Approximate values: calculated results with some random noise added.

For a C–La defect pair (C_O–La_Zr) in monoclinic ZrO2, the metastable ε(3+/2+) − Ev expected from approximate r2SCAN meta-GGA is about 1.96 eV.
In the case of Be on Al's site next to Li on Al's site in wurtzite AlN (P63mc), the association energy (> 0 is attractive) for Be_Al^0 + Li_Al^+ → (Be_Al–Li_Al)^+ from approximate HSE06 hybrid DFT is 0.14 eV.
For Si on Ga's site next to Zn on Ga's site in β-Ga2O3 (C2/m), we find the approximate HSE06 hybrid DFT association energy (> 0 is attractive) for Fermi level at the host's own trapped hole's level to be -0.3 eV.
For a system consisting of monolayer phosphorene on RhTe2 (remark: this method failed a lab check: a barrier's change between two contacts, against spectra), the approximate r²SCAN+rVV10 with HSE06 band edges Schottky barrier Φp is about 0.00 eV.
The ε(2+/0) − Ev obtained with approximate PBE0 for a N–Sr defect pair (N_O–Sr_Hf) in monoclinic HfO2 (remark: N_O–Sr_Hf(0) has rearranged away from the named sites; the host may rearrange around N_O–Sr_Hf(0)) is about 2.5 eV.
Using approximate r2SCAN meta-GGA, we find that the ΔE relative to the closest pair (lowest found, q = -2, d = 4.14 Å) for Nb on W's site next to P on Se's site in 2H-WSe2 (P63/mmc) is -0.22 eV.
Result for a P–vacancy defect pair (P_Si–V_Si) in zinc blende SiGe (#216, chemically ordered alloy) (remark: P_Si–v_Si(-1) can rearrange into a lower defect; P_Si–v_Si can rearrange into a lower defect), approximate HSE06 hybrid DFT level, Ec − ε(0/-): about 0.4 eV.
This section concerns a Sc–vacancy defect pair (Sc_Mg–V_O) in B1 MgO, whose ε(3+/2+) − Ev in approximate HSE06 hybrid DFT is 1.61 eV.
For the migration barrier within the (0 0 1) plane for As diffusing interstitially in bulk 2H-MoS2 (#194, neutral, unpaired electrons: 1) (remark: r2SCAN's barrier changed by -0.16 eV from the smaller supercell to the larger, so it may not be converged in the cell's size; By r2SCAN's final energies the form with 3 unpaired electrons is 0.04 eV lower, but its own barrier failed a test), the approximate HSE06 hybrid DFT value is 0.24 eV.
For migration of the Nb_Au–V_Au pair in fcc Au (#225), approximate r2SCAN meta-GGA gives the Em (3D) as about 1.53 eV.
Next is KLaTe2(0001) deposited on rhombohedral InSe(0001), where approximate r²SCAN+rVV10 with HSE06 band edges puts the valence band step from the substrate to the film at 1.65 eV.
Approximate dielectric-dependent hybrid + SOC predicts the conduction band step from the first layer to the second layer for the β-Ga2O3–β-(Al0.125Ga0.875)2O3 heterointerface, strained to β-Ga2O3 (001) to be 0.3 eV.
The Ec − ε(+/0) obtained with approximate HSE06 hybrid DFT for vanadium replacing Si in 3C-SiC (#216) is about 1.42 eV.
